ML estimates for real and hypothetical materials (not calculations):

## InₓAl₁₋ₓN (x = 0.0625)/InₓAl₁₋ₓN (x = 0.1875) heterojunction, coherently strained to (0001)-oriented Al₀.₁₂₅Ga₀.₈₇₅N
ML-HSE06+SOC results
remark: this method failed a lab check
conduction band offset of In₀.₁₈₇₅Al₀.₈₁₂₅N with respect to In₀.₀₆₂₅Al₀.₉₃₇₅N: -0.71 eV

## Hg₀.₄₃₇₅Zn₀.₅₆₂₅S₀.₈₇₅Te₀.₁₂₅/GaAs₁₋ₓSbₓ (x = 0.1875) heterojunction, coherently strained to (110)-oriented InP
ML-HSE06+SOC results
remark: this method failed a lab check
conduction band offset of GaAs₀.₈₁₂₅Sb₀.₁₈₇₅ with respect to Hg₀.₄₃₇₅Zn₀.₅₆₂₅S₀.₈₇₅Te₀.₁₂₅: 0.30 eV

## GaAs/Al₀.₅Ga₀.₅As₀.₁₈₇₅P₀.₈₁₂₅ heterojunction, coherently strained to (001)-oriented Zn₀.₃₇₅Cd₀.₆₂₅S
ML-HSE06+SOC results
remark: this method failed a lab check
conduction band offset of Al₀.₅Ga₀.₅As₀.₁₈₇₅P₀.₈₁₂₅ with respect to GaAs: 0.02 eV

## GaAs₀.₁₂₅P₀.₄₃₇₅Sb₀.₄₃₇₅/AlAs₁₋ₓPₓ (x = 0.625) heterojunction, coherently strained to (001)-oriented GaAs
ML-HSE06+SOC results
remark: this method failed a lab check
conduction band offset of AlAs₀.₃₇₅P₀.₆₂₅ with respect to GaAs₀.₁₂₅P₀.₄₃₇₅Sb₀.₄₃₇₅: -0.55 eV

## Ge₁₋ₓSnₓ (x = 0.125)/Al₀.₆₈₇₅Ga₀.₃₁₂₅As₀.₅P₀.₅ heterojunction, coherently strained to (001)-oriented Si₀.₇₁₈₇₅Ge₀.₂₈₁₂₅
ML-HSE06+SOC results
remark: this method failed a lab check
conduction band offset of Al₀.₆₈₇₅Ga₀.₃₁₂₅As₀.₅P₀.₅ with respect to Ge₀.₈₇₅Sn₀.₁₂₅: -0.03 eV

## In0.4375Ga0.5625Sb/In0.4375Ga0.5625As0.3125Sb0.6875 on GaSb(001)
ML-HSE06+SOC results
remark: this method failed a lab check
conduction band offset of In₀.₄₃₇₅Ga₀.₅₆₂₅As₀.₃₁₂₅Sb₀.₆₈₇₅ with respect to In₀.₄₃₇₅Ga₀.₅₆₂₅Sb: -0.30 eV

## InₓGa₁₋ₓAs (x = 0.3125)/In₀.₁₈₇₅Ga₀.₈₁₂₅As₀.₇₅Sb₀.₂₅ heterojunction, coherently strained to (001)-oriented InP
ML-HSE06+SOC results
remark: this method failed a lab check
conduction band offset of In₀.₁₈₇₅Ga₀.₈₁₂₅As₀.₇₅Sb₀.₂₅ with respect to In₀.₃₁₂₅Ga₀.₆₈₇₅As: 0.16 eV

## Ge/Al0.4375Ga0.5625As0.1875P0.8125 on Si0.5Ge0.5(001)
ML-HSE06+SOC results
remark: this method failed a lab check
conduction band offset of Al₀.₄₃₇₅Ga₀.₅₆₂₅As₀.₁₈₇₅P₀.₈₁₂₅ with respect to Ge: -0.17 eV

## AlₓGa₁₋ₓAs (x = 0.75)/AlₓGa₁₋ₓAs (x = 0.9375) heterojunction, coherently strained to (001)-oriented GaP
ML-HSE06+SOC results
remark: this method failed a lab check
conduction band offset of Al₀.₉₃₇₅Ga₀.₀₆₂₅As with respect to Al₀.₇₅Ga₀.₂₅As: -0.11 eV

## InₓGa₁₋ₓAs (x = 0.9375)/In₀.₃₁₂₅Ga₀.₆₈₇₅As₀.₃₁₂₅Sb₀.₆₈₇₅ heterojunction, coherently strained to (001)-oriented GaSb
ML-HSE06+SOC results
remark: this method failed a lab check
conduction band offset of In₀.₃₁₂₅Ga₀.₆₈₇₅As₀.₃₁₂₅Sb₀.₆₈₇₅ with respect to In₀.₉₃₇₅Ga₀.₀₆₂₅As: 0.49 eV

## GaAs/In0.1875Al0.8125As0.25Sb0.75 on AlAs(001)
ML-HSE06+SOC results
remark: this method failed a lab check
conduction band offset of In₀.₁₈₇₅Al₀.₈₁₂₅As₀.₂₅Sb₀.₇₅ with respect to GaAs: 0.06 eV

## AlₓGa₁₋ₓAs (x = 0.4375)/InₓAl₁₋ₓAs (x = 0.1875) heterojunction, coherently strained to (001)-oriented InP
ML-HSE06+SOC results
remark: this method failed a lab check
conduction band offset of In₀.₁₈₇₅Al₀.₈₁₂₅As with respect to Al₀.₄₃₇₅Ga₀.₅₆₂₅As: 0.11 eV

## Al0.1875Ga0.8125N/In0.125Al0.6875Ga0.1875N on GaN(0001)
ML-HSE06+SOC results
remark: this method failed a lab check
conduction band offset of In₀.₁₂₅Al₀.₆₈₇₅Ga₀.₁₈₇₅N with respect to Al₀.₁₈₇₅Ga₀.₈₁₂₅N: 0.19 eV

## AlAs₁₋ₓPₓ (x = 0.5)/In₀.₆₈₇₅Ga₀.₃₁₂₅As₀.₃₁₂₅P₀.₆₈₇₅ heterojunction, coherently strained to (001)-oriented InP
ML-HSE06+SOC results
remark: this method failed a lab check
conduction band offset of In₀.₆₈₇₅Ga₀.₃₁₂₅As₀.₃₁₂₅P₀.₆₈₇₅ with respect to AlAs₀.₅P₀.₅: -0.18 eV

## Al₀.₇₅Ga₀.₂₅As₀.₈₇₅Sb₀.₁₂₅/AlₓGa₁₋ₓAs (x = 0.375) heterojunction, coherently strained to (110)-oriented GaAs
ML-HSE06+SOC results
remark: this method failed a lab check
conduction band offset of Al₀.₃₇₅Ga₀.₆₂₅As with respect to Al₀.₇₅Ga₀.₂₅As₀.₈₇₅Sb₀.₁₂₅: 0.17 eV

## GaP/ZnSe₁₋ₓTeₓ (x = 0.1875) heterojunction, coherently strained to (001)-oriented Al₀.₅Ga₀.₅P
ML-HSE06+SOC results
remark: this method failed a lab check
conduction band offset of ZnSe₀.₈₁₂₅Te₀.₁₈₇₅ with respect to GaP: -0.10 eV

## In₀.₇₅Al₀.₂₅As₀.₃₇₅P₀.₆₂₅/AlAs₁₋ₓSbₓ (x = 0.25) heterojunction, coherently strained to (110)-oriented In₀.₈₁₂₅Ga₀.₁₈₇₅P
ML-HSE06+SOC results
remark: this method failed a lab check
conduction band offset of AlAs₀.₇₅Sb₀.₂₅ with respect to In₀.₇₅Al₀.₂₅As₀.₃₇₅P₀.₆₂₅: 0.23 eV

## In₀.₂₅Ga₀.₇₅As₀.₃₁₂₅Sb₀.₆₈₇₅/In₀.₂₅Al₀.₇₅As₀.₃₇₅Sb₀.₆₂₅ heterojunction, coherently strained to (001)-oriented GaSb
ML-HSE06+SOC results
remark: this method failed a lab check
conduction band offset of In₀.₂₅Al₀.₇₅As₀.₃₇₅Sb₀.₆₂₅ with respect to In₀.₂₅Ga₀.₇₅As₀.₃₁₂₅Sb₀.₆₈₇₅: 0.73 eV

## AlₓGa₁₋ₓAs (x = 0.4375)/GaAs₁₋ₓPₓ (x = 0.125) heterojunction, coherently strained to (110)-oriented GaAs₀.₈₇₅P₀.₁₂₅
ML-HSE06+SOC results
remark: this method failed a lab check
conduction band offset of GaAs₀.₈₇₅P₀.₁₂₅ with respect to Al₀.₄₃₇₅Ga₀.₅₆₂₅As: -0.24 eV

## Zn0.6875Cd0.3125S0.75Se0.25/Ge on GaAs(001)
ML-HSE06+SOC results
remark: this method failed a lab check
conduction band offset of Ge with respect to Zn₀.₆₈₇₅Cd₀.₃₁₂₅S₀.₇₅Se₀.₂₅: 0.11 eV

## CdSe/In0.625Al0.125Ga0.25As on InAs(001)
ML-HSE06+SOC results
remark: this method failed a lab check
conduction band offset of In₀.₆₂₅Al₀.₁₂₅Ga₀.₂₅As with respect to CdSe: -0.08 eV

## Ge₁₋ₓSnₓ (x = 0.125)/Si₁₋ₓGeₓ (x = 0.9375) heterojunction, coherently strained to (001)-oriented Ge
ML-HSE06+SOC results
remark: this method failed a lab check
conduction band offset of Si₀.₀₆₂₅Ge₀.₉₃₇₅ with respect to Ge₀.₈₇₅Sn₀.₁₂₅: 0.10 eV

## In0.25Ga0.75As/Ge on GaAs(001)
ML-HSE06+SOC results
remark: this method failed a lab check
conduction band offset of Ge with respect to In₀.₂₅Ga₀.₇₅As: 0.22 eV

## Al0.0625Ga0.9375P0.625Sb0.375/ZnS0.125Se0.875 on In0.6875Al0.3125P(001)
ML-HSE06+SOC results
remark: this method failed a lab check
conduction band offset of ZnS₀.₁₂₅Se₀.₈₇₅ with respect to Al₀.₀₆₂₅Ga₀.₉₃₇₅P₀.₆₂₅Sb₀.₃₇₅: -0.20 eV

## AlAs₁₋ₓSbₓ (x = 0.4375)/HgₓMg₁₋ₓSe (x = 0.375) heterojunction, coherently strained to (001)-oriented InP
ML-HSE06+SOC results
remark: this method failed a lab check
conduction band offset of Hg₀.₃₇₅Mg₀.₆₂₅Se with respect to AlAs₀.₅₆₂₅Sb₀.₄₃₇₅: -0.89 eV

## InAs/In₀.₈₁₂₅Al₀.₁₈₇₅As₀.₈₁₂₅Sb₀.₁₈₇₅ heterojunction, coherently strained to (001)-oriented InAs
ML-HSE06+SOC results
remark: this method failed a lab check
conduction band offset of In₀.₈₁₂₅Al₀.₁₈₇₅As₀.₈₁₂₅Sb₀.₁₈₇₅ with respect to InAs: 0.27 eV

## InₓGa₁₋ₓAs (x = 0.75)/Al₀.₆₂₅Ga₀.₃₇₅As₀.₆₂₅Sb₀.₃₇₅ heterojunction, coherently strained to (001)-oriented InP
ML-HSE06+SOC results
remark: this method failed a lab check
conduction band offset of Al₀.₆₂₅Ga₀.₃₇₅As₀.₆₂₅Sb₀.₃₇₅ with respect to In₀.₇₅Ga₀.₂₅As: 1.08 eV

## CdSe₁₋ₓTeₓ (x = 0.625)/Ge heterojunction, coherently strained to (001)-oriented Al₀.₈₇₅Ga₀.₁₂₅Sb
ML-HSE06+SOC results
remark: this method failed a lab check
conduction band offset of Ge with respect to CdSe₀.₃₇₅Te₀.₆₂₅: -0.51 eV

## Hg₀.₁₈₇₅Zn₀.₈₁₂₅S₀.₉₃₇₅Se₀.₀₆₂₅/GaAs heterojunction, coherently strained to (110)-oriented Zn₀.₅Mg₀.₅Se
ML-HSE06+SOC results
remark: this method failed a lab check
conduction band offset of GaAs with respect to Hg₀.₁₈₇₅Zn₀.₈₁₂₅S₀.₉₃₇₅Se₀.₀₆₂₅: 0.19 eV

## GaAs0.125P0.875/Al0.875Ga0.125As0.9375Sb0.0625 on GaAs(001)
ML-HSE06+SOC results
remark: this method failed a lab check
conduction band offset of Al₀.₈₇₅Ga₀.₁₂₅As₀.₉₃₇₅Sb₀.₀₆₂₅ with respect to GaAs₀.₁₂₅P₀.₈₇₅: 0.06 eV

## GaAs/InAs₁₋ₓPₓ (x = 0.875) heterojunction, coherently strained to (110)-oriented GaAs
ML-HSE06+SOC results
remark: this method failed a lab check
conduction band offset of InAs₀.₁₂₅P₀.₈₇₅ with respect to GaAs: -0.15 eV

## InAs/In₀.₄₃₇₅Ga₀.₅₆₂₅As₀.₂₅P₀.₇₅ heterojunction, coherently strained to (001)-oriented ZnTe
ML-HSE06+SOC results
remark: this method failed a lab check
conduction band offset of In₀.₄₃₇₅Ga₀.₅₆₂₅As₀.₂₅P₀.₇₅ with respect to InAs: 0.47 eV